compound & symmetry & theory & result \\
\hline
Ti5ZnFe4 & P4/mmm & ML-r2SCAN & imaginary part of the dielectric constant due to interband transitions at 0.75 eV 35 \\
MnNi5Se & P4/mmm & ML-r2SCAN & absolute value of the spin polarization at EF 24 % \\
Ca2La2O5 & Ima2 & ML-r2SCAN & maximum longitudinal piezoelectric strain constant 8 pC/N \\
C8H14O4 & P1 & ML-r2SCAN+rVV10 & density-of-states mass of conduction electrons 5 m_0 \\